Estimates, from a fitted model

Table. ML-estimated elastic constant c11 [GPa].
Ca0.6Ba0.4F2 | 120
Pm-3m Co3Ge | 240
CoNb3 | 350
NbTlCl6 | 21
Pb0.99Ge0.01 | 49
In3Sb7 | 61
CaF4Sn | 100
cubic Si0.8Ga0.2Br4 (Pa-3) | 15